Surrogate-model predictions

ML-r²SCAN+rVV10 gives a hexagonal MoTe₂(0001)/TbAsO₄(100) junction a work of separation per unit area of 0.34 J/m^2.
ML-r²SCAN+rVV10 gives a Cu₃Sn(100)/Pt(111) junction a work of separation per unit area of 3.99 J/m^2.
ML-r²SCAN+rVV10 predicts that a TaN(11-20) [P-62m]/MgPd(100) junction has a work of separation per unit area of 2.61 J/m^2.
ML-r²SCAN+rVV10 predicts that a HfSi₂(010)/NbSe₃(001) junction has a work of separation per unit area of 2.01 J/m^2.
ML-r²SCAN+rVV10 predicts that a Pt₃Si(10-1)/TbMg(100) junction has a work of separation per unit area of 4.03 J/m^2.
ML-r²SCAN+rVV10 gives Pbam Y4C5(010) on Pmc21 AlInN2(010) [wurtzite (10-10)] (remark: this method failed a lab check: work of separation) a work of separation per unit area of 2.29 J/m^2.
ML-r²SCAN+rVV10 predicts that a RbSmO₂(10-14)/rhombohedral MoS₂(0001) junction has a work of separation per unit area of 0.58 J/m^2.
ML-r²SCAN+rVV10 gives Pm-3n V3Sn(100) on P-3m1 La2O2S(0001) (remark: this method failed a lab check: work of separation) a work of separation per unit area of 1.56 J/m^2.
ML-r²SCAN+rVV10 gives a Ti₅Al₂C₃(0001)/orthorhombic CsPbBr₃(010) junction (remark: this method failed a lab check: work of separation) a work of separation per unit area of 2.11 J/m^2.
ML-r²SCAN+rVV10 predicts that a CaMoO₄(101)/BaAgSb(10-10) junction has a work of separation per unit area of 0.69 J/m^2.
ML-r²SCAN+rVV10 gives a LiBr(110)/LiZnP(110) junction a work of separation per unit area of 0.76 J/m^2.
ML-r²SCAN+rVV10 gives P63/mmc Zn(0001) on Fm-3m Li2Se(111) (remark: this method failed a lab check: work of separation) a work of separation per unit area of 0.45 J/m^2.
ML-r²SCAN+rVV10 gives Pnma BaH2(001) on I4/mmm SrO2(001) a work of separation per unit area of 0.58 J/m^2.
ML-r²SCAN+rVV10 predicts that a Zr₅Te₄(110)/V(100) junction has a work of separation per unit area of 2.18 J/m^2.
ML-r²SCAN+rVV10 predicts that a PrOCl(001)/cubic ZnS(110) junction has a work of separation per unit area of 0.24 J/m^2.
ML-r²SCAN+rVV10 gives a Mo₃Te₄(01-12)/Ba₃MgNb₂O₉(11-20) junction (remark: this method failed a lab check: work of separation) a work of separation per unit area of 0.83 J/m^2.
ML-r²SCAN+rVV10 gives a Pd(111)/NbTe₂(10-1) junction a work of separation per unit area of 1.61 J/m^2.
ML-r²SCAN+rVV10 predicts that a CuAu(110)/Mg₃BN₃(10-10) junction (remark: this method failed a lab check: work of separation) has a work of separation per unit area of 1.47 J/m^2.
ML-r²SCAN+rVV10 gives the interface between AgMg(110) and CaCO₃(10−14) (remark: this method failed a lab check: a work of adhesion's change between two substrates) an interface separation energy of 0.73 J/m^2.
ML-r²SCAN+rVV10 predicts that a fcc Co(111)/Nb₅Te₄(100) junction has a work of separation per unit area of 1.03 J/m^2.
ML-r²SCAN+rVV10 predicts that Pmc21 ScAlN2(110) [wurtzite (10-10)] on Pm-3m RbGeI3(110) has a work of separation per unit area of 1.15 J/m^2.
ML-r²SCAN+rVV10 predicts that Pa-3 CuS2(100) on P-4m2 AlInAs2(001) [zincblende (100)] (remark: this method failed a lab check: work of separation) has a work of separation per unit area of 0.66 J/m^2.
ML-r²SCAN+rVV10 gives the interface between Ni(111) and YAlO₃(001) (remark: this method failed a lab check: a work of adhesion's change between two substrates) an interface separation energy of 1.63 J/m^2.
ML-r²SCAN+rVV10 gives a CuS(0001)/SrPd₂(110) junction a work of separation per unit area of 1.99 J/m^2.